Estimated by a model fitted to DFT

{"formula": "HfZrO4", "sg": "Pc", "case": "single C atom replacing Hf as a nearest neighbour of the Be-on-Zr substitution, an ordered alloy", "xc": "ML-HSE06", "remark": "shallow levels aren't counted", "E_C − ε(-2/-4) [eV]": 0.99}
{"formula": "alpha-Al2O3", "sg": "R-3c", "case": "Sc substituting for Al next to a vacancy on the Al site", "xc": "surrogate HSE06", "binding energy for E_F pinned at the valence band's top [eV]": 0.07}
{"formula": "monoclinic ZrO2", "sg": "P21/c", "case": "substitutional selenium on the oxygen sublattice paired with a N_i interstitial", "xc": "surrogate HSE06", "binding energy (positive if they attract) (Se_O(0) + N_i(-2) → Se_O–N_i(-2)) [eV]": 0.16}
{"formula": "Si3N4", "case": "Cr interstitial in charge state 0, β-phase", "xc": "ML-predicted r2SCAN", "rate-limiting migration barrier [eV]": 0.38}
{"formula": "zinc-blende SiGe", "case": "Ni on Si's site next to P on Ge's site, an ordered alloy", "xc": "surrogate HSE06", "remark": "shallow levels aren't counted", "CBM-referenced depth of ε(0/-1) [eV]": 0.56}
{"formula": "orthorhombic Si2N2O", "case": "S_O substitutional defect adjacent to the O_N substitutional defect", "xc": "ML-estimated HSE06", "Fermi-level-dependent binding energy at mid-gap [eV]": 0.24}
{"formula": "SiC", "sg": "P63mc", "case": "Ti_Si-V_Si pair with charge -1, 4H", "xc": "ML-predicted r2SCAN", "kinetic barrier to long-range diffusion [eV]": 4.12}
{"formula": "c-BN", "case": "Be replacing a B atom next to Ca on the B site", "xc": "ML-HSE06", "binding energy for all-neutral constituents [eV]": 1.59}
{"formula": "bixbyite Y2O3", "case": "nearest-neighbour pair of an extra Na atom between lattice sites and Zn on the Y sublattice", "xc": "ML-HSE06", "remark": "shallow levels aren't counted", "E_C − ε(0/-2) [eV]": 0.72}
{"formula": "cubic BAs", "case": "Zr substituting for B beside a Cl atom occupying an As site", "xc": "ML-predicted HSE06", "complex binding energy for total charge +1 [eV]": 1.03}
{"formula": "zircon (ZrSiO4)", "case": "substitutional Zn on the Zr site and the Lu-on-Si substitution side by side", "xc": "ML-HSE06", "binding energy (positive if they attract) (Lu_Si(0) + Zn_Zr(0) → Lu_Si–Zn_Zr(0)) [eV]": 1.51}
{"formula": "bulk 2H-MoS2", "case": "nearest-neighbor pair of interstitial carbon and sodium replacing a molybdenum atom", "xc": "surrogate HSE06", "binding energy (positive if they attract) (Na_Mo(-1) + C_i(+2) → Na_Mo–C_i(+1)) [eV]": 2.37}
{"formula": "α-quartz SiO2", "case": "Mg_Si-P_O pair", "xc": "ML-predicted HSE06", "binding energy (positive if they attract) (Mg_Si(-1) + P_O(+1) → Mg_Si–P_O(0)) [eV]": 4.54}
{"formula": "bixbyite In2O3", "case": "Sc on In's site next to Zr on In's site", "xc": "estimated HSE06", "remark": "shallow levels aren't counted", "ε(+2/+1) above the valence band maximum [eV]": 0.1}
{"formula": "GaP", "sg": "F-43m", "case": "Hf_i [+1], zinc-blende", "xc": "ML-predicted r2SCAN", "diffusion barrier [eV]": 1.94}
{"formula": "Si-I", "case": "interstitial O paired with interstitial O", "xc": "surrogate HSE06", "reaction energy gain for O_i(0) + O_i(0) → O_i–O_i(0) [eV]": 0.64}
{"formula": "GeO2", "sg": "P42/mnm", "case": "+2 state of the interstitial Cr atom, rutile", "xc": "ML-r2SCAN", "diffusion barrier [eV]": 0.91}
{"formula": "SrTiO3", "sg": "I4/mcm", "case": "interstitial indium diffusion, tetragonal, charge +1", "xc": "estimated r2SCAN", "hopping barrier for long-range diffusion [eV]": 1.04}
{"formula": "diamond-cubic Ge", "sg": "Fd-3m", "case": "Sn on Ge's site next to interstitial Na", "xc": "ML-HSE06", "binding energy (positive if they attract) (between neutral defects) [eV]": 0.04}
{"formula": "zinc-blende AlAs", "case": "Nb on Al's site next to Sn on Al's site", "xc": "ML-predicted HSE06", "reaction energy gain for Nb_Al(0) + Sn_Al(+1) → Nb_Al–Sn_Al(+1) [eV]": 0.13}
{"formula": "tungstenite (WS2)", "sg": "P63/mmc", "case": "interstitial C next to interstitial Mn", "xc": "ML-predicted HSE06", "binding energy at E_F = the valence band's top [eV]": -0.13}
{"formula": "ceria (CeO2)", "sg": "Fm-3m", "case": "Sc on Ce's site next to Se on O's site", "xc": "ML-estimated HSE06", "binding energy (Fermi level at mid-gap) [eV]": 0.77}
{"formula": "In0.5Ga0.5As, with In and Ga in alternate (001) planes (the real alloy is mostly random)", "case": "Re_Ga substitutional defect adjacent to a single W atom replacing In", "xc": "ML-HSE06", "binding energy for E_F pinned at the valence band's top [eV]": -0.52}
{"formula": "zircon-type HfSiO4", "case": "Ni_i defect adjacent to Co at an interstitial site", "xc": "ML-estimated HSE06", "remark": "shallow levels aren't counted", "transition level for -1/-2 relative to the VBM [eV]": 6.86}
{"formula": "ZB GaAs", "case": "Be on Ga's site next to interstitial Mn", "xc": "ML-predicted HSE06", "binding energy with the Fermi level at the valence band's top [eV]": 0.9}
{"formula": "monoclinic HfO2", "case": "interstitial Co atom and N at an interstitial site side by side", "xc": "surrogate HSE06", "fixed-charge binding energy (q = +3) [eV]": -0.03}
{"formula": "rhombohedral LiTaO3", "case": "diffusing Co interstitials carrying total charge 0", "xc": "ML-estimated r2SCAN", "kinetic barrier to long-range diffusion [eV]": 0.78}
{"formula": "C", "sg": "Fd-3m", "case": "S(i) [+2], diamond-cubic", "xc": "ML-predicted HSE06", "diffusion barrier [eV]": 2.67}
{"formula": "beta-Ga2O3", "case": "Si at a site normally held by O in the first coordination shell of substitutional Mg on the Ga site", "xc": "estimated HSE06", "remark": "shallow levels aren't counted", "position of the +5/+3 level above the VBM [eV]": 1.63}
{"formula": "bixbyite Sc2O3", "case": "Fe_Sc-Cu_i pair", "xc": "ML-estimated HSE06", "binding energy, neutral complex from neutral partners [eV]": 2.85}
{"formula": "A-type La2O3", "case": "As-on-La substitution with a single Ag atom replacing La as its nearest neighbour", "xc": "ML-predicted HSE06", "remark": "shallow levels aren't counted", "transition level above valence band (-4/-6) [eV]": 4.72}
{"formula": "rhombohedral LaAlO3", "case": "Mg replacing a La atom beside Cd on the Al site", "xc": "ML-estimated HSE06", "remark": "shallow levels aren't counted", "transition level above valence band (-1/-2) [eV]": 1.01}